These calculated values have been blurred a little, so none is exact.

For a substitutional Be impurity (Ga or In site) at the In₀.₂₅Ga₀.₇₅As/GaAs(001) interface (0.78×10¹⁴ atoms/cm²), the energy to transfer the dopant from the In₀.₂₅Ga₀.₇₅As interior to the interface at the approximate DFT-r2SCAN level of theory is about 0.03 eV.
For the ΔSBH for electrons for As_Si at the a-Ti₀.₅₀Si₀.₅₀/Si contact (plane 4, site 4, 4 Si neighbours, sample 9), the approximate HSE06 with spin–orbit coupling value is about -0.24 eV.
The approximate DFT-r2SCAN value of the energy of segregation per defect for the Ru (101̄5) GB containing a vacancy at its loose site is about -0.69 eV.
The approximate r2SCAN+rVV10 with HSE06 band edges functional places the barrier height for electrons going from the substrate to the film for a film of PbFCl-type BaHCl (101) on tetragonal Ga₂AsP (100) [zincblende (110)] at 0.20 eV.
For the Lu₃Hf/SiO₂ interface (remark: a learned potential made the glass), the approximate DFT-r2SCAN ideal work of separation with unrelaxed surfaces is 3.2 J/m².
The entry for C on Ge's site next to a vacancy of Ge in diamond-cubic Ge (Fd-3m) records the approximate DFT-HSE06 E_b for Fermi energy at the conduction band edge (positive if bound) as about 0.4 eV.
With exchange and correlation described by approximate dielectric-dependent hybrid with spin–orbit coupling, the barrier height for electrons going from the first layer to the second layer for a KTa₀.₂₅Nb₀.₇₅O₃/KTaO₃ heterostructure on a (001) KTa₀.₇₅Nb₀.₂₅O₃ substrate (remark: this method failed a lab check: barrier for electrons) is about 0.55 eV.
The approximate DFT-r2SCAN value of the relative energy of the most stable configuration found at 4.71 Å separation (q = +1, closest pair set to zero) for a substitutional Si atom next to a substitutional As atom in germanium-I is -0.2 eV.
We report the approximate HSE06 with spin–orbit coupling barrier height for electrons going from the first layer to the second layer for AlAs0.875P0.125/In0.3125Al0.625Ga0.0625As on In0.6875Al0.3125P(110) as about 0.02 eV.
For Si at the Hf position next to Al at the Hf position in monoclinic hafnium dioxide (#14) (remark: some electrons of Al_Hf–Si_Hf(-3) may be the host's own), we find the approximate DFT-HSE06 metastable (2-/3-) defect level below the bottom of the conduction band to be 1.15 eV.
Method: approximate r2SCAN with HSE06 band edges; property: Φ_Bp; structure: Sc2Pt on SiGe(001) (remark: this method failed its lab check); value: about 0.63 eV.
If approximate DFT-r2SCAN is used for vacancy-assisted diffusion of substitutional Ti on Ir sites in fcc iridium, the resulting diffusional activation energy is 4.68 eV.
With exchange and correlation described by approximate DFT-HSE06, the metastable (-/2-) defect level above the top of the valence band for Si at the Ga position next to O at the As position in zincblende gallium(III) arsenide (remark: O_As–Si_Ga(-2) has rearranged away from the named sites) is about 0.84 eV.
